In place of calculations or measurements, all entries below give a machine-learned model's estimate of what the named method would yield. Some random noise has been added.

In this work, the dopant segregation energy for interstitial Mn at the interface of Pd2Ge (Fe2P type) on Si(111) (remark: an idealized interface) at the surrogate r2SCAN level is -1.18 eV.
Within surrogate r2SCAN, the bulk-to-interface transfer energy (dopant energy at the best interface site minus that in the semiconductor) for a single S interstitial placed at the Yb (fcc)-on-Ge(110) interface (remark: an idealized interface) comes to -4.4 eV.
When the F_i defect at the buried interface of NiSi-covered Ge(110) (remark: an idealized interface) is treated with surrogate r2SCAN, the interfacial segregation energy (energy at the preferred interface site, taking the semiconductor interior as zero) is -0.8 eV.
The surrogate r2SCAN value of the bulk-to-interface segregation energy for one Mo atom in an interstitial position at the interface that Si(001) forms with amorphous Ba0.8La0.2O1.1 (remark: an idealized interface; a learned potential made the glass) is -0.9 eV.
The value we adopt for the surrogate r2SCAN segregation energy per dopant atom of a single Mo interstitial at the interface that Si(110) forms with LaGe (relaxed from COD 7222537) (remark: an idealized interface) is about -2.5 eV.
The bulk-to-interface segregation energy for interstitial B at the boundary between Si(111) and a film of BeAu (remark: an idealized interface), according to surrogate r2SCAN, is -2.5 eV.
With the surrogate r2SCAN functional, the interface segregation energy (lowest-energy interface site minus semiconductor bulk site) for a substitutional C atom at the Ni3Ge/Ge(001) interface (remark: an idealized interface) works out to -2.03 eV.
We report the surrogate r2SCAN dopant segregation energy (positive if the dopant prefers the semiconductor interior to every interface site) for a single F interstitial at the boundary between Si(110) and a film of RuO2 (remark: an idealized interface) as -2.22 eV.
Density functional theory with surrogate r2SCAN puts the dopant segregation energy (positive if the dopant prefers the semiconductor interior to every interface site) for an interface between amorphous Ta0.8B0.2O2.3 and Si3Ge(001) containing an interstitial Ru atom (remark: an idealized interface; a learned potential made the glass) at -1.0 eV.
Surrogate r2SCAN puts the interface segregation energy (referenced to the dopant inside the semiconductor, negative if the best interface site attracts it) for Sb at a site normally held by Si at the Zr2Si/SiGe(001) interface (remark: an idealized interface) at -1.6 eV.
In surrogate r2SCAN, the minimum segregation energy (interface minus semiconductor interior, at the most favourable site) associated with a substitutional N atom at the interface of PdGe on Si(111) (remark: an idealized interface) is -1.64 eV.
In the surrogate r2SCAN description of Ti5Si3 on Ge(001) with interstitial Sc at the interface (remark: an idealized interface), the energy of segregation (dopant at the optimal interface site minus dopant in the semiconductor) is -2.2 eV.
With the surrogate r2SCAN functional, the interfacial dopant segregation energy for Co at an interstitial site at the junction of Pd and Si(110) (remark: an idealized interface) works out to -1.7 eV.
Note that the surrogate r2SCAN segregation energy for N occupying one Si site placed at the TaSi2-on-SiGe(110) interface (remark: an idealized interface) is about -2.33 eV.
Our surrogate r2SCAN estimate of the energy of segregation (dopant at the optimal interface site minus dopant in the semiconductor) for an extra Ti atom between lattice sites at an interface site in the ErBi/Si(110) stack (remark: an idealized interface) is about -2.14 eV.
